A fitted model's guesses for known or invented materials (not first-principles results)

[ML-r2SCAN] amorphous SiO2/HfO2 with an oxide layer of 50% Sm and 50% Ta (remark: a learned potential made the glass; this method failed a lab check; the HfO2 is largely crystalline): threshold shift = -0.246 V